At the ML-HSE06+D3 level, CsTl2CaCl5 in #71 shows a predicted band gap Eg of 4.67 eV. According to ML-G0W0 with spin-orbit coupling, K2TiSeS2 in #63 has a predicted band gap Eg of 2.42 eV.